| formula | space group | theory | optical reflectivity R at 633 nm [%] |
|---|---|---|---|
| trigonal Cl3AuNb2 | #164 | ML-r²SCAN+rVV10 | 37.9 |
| tetragonal Tb8Be4Ga21Si3 | #115 | ML-DFT-r2SCAN | 61.8 |
| tetragonal Nb2VIr9 | #123 | ML-DFT-r2SCAN | 62.5 |
| SrZrNi2As2 | P-3m1 | ML-DFT-r2SCAN | 43.7 |